Please note that all values here are machine-learned estimates of the indicated method's results, not actual calculations or measurements. Some random noise has been added.

Turning to Mg (0001) in contact with rock salt-type LiF (110) across an interface containing Si impurities at 7.7e14 cm⁻² (remark: not checked against measurements), the surrogate r2SCAN relaxed separation work amounts to about 0.9 J m-2.
Surrogate r2SCAN puts the relaxed work of separation for W (110) on Fe2P-type Pd2Si (11-21) with F at 7.5 atoms per nm² between them (remark: not checked against measurements) at 0.91 J m-2.
Surrogate r2SCAN+rVV10 | the Co (0001)/In2O3 (01-12) (corundum type) stack with a sheet density of 7.1e14 Zr atoms per cm² between the layers (remark: this method failed a lab check: a work of adhesion's change between two substrates) | work of separation after relaxation | 2.8 J m-2
System: a film of In (101) on C49-type ZrSi2 (001) with 0.55 ML of B at the interface (remark: not checked against measurements); functional: surrogate r2SCAN; work of separation (relaxed, with the impurity staying on whichever surface gives the lower energy): about 1.0 J m-2.
Result for Ti (0001) bonded to VSi-terminated A15-type V3Si (001) with Cl at a coverage of 1/2 ML in between (remark: this method has passed no lab check, and failed one on pairs that react), surrogate r2SCAN+rVV10 level, work of separation: about 1.08 J m-2.
The surrogate r2SCAN+rVV10 value of the relaxed film-substrate work of separation for Hf-terminated aluminium diboride-type HfB2 (0001) covered first with a sheet density of 1.2e15 C atoms per cm² and then with Hf (0001) (remark: this method has passed no lab check, and failed one on pairs that react) is 5.34 J m-2.
